Approximate values from a learned model for materials that may not exist:

crystal; space group; theory; average imaginary part of the interband relative permittivity (800–2500 nm)
Zr2WPt; Ama2; ML-r2SCAN meta-GGA; 54
Ru₅V₁₅N₃Cl₂; Cmcm; ML-r2SCAN meta-GGA; 54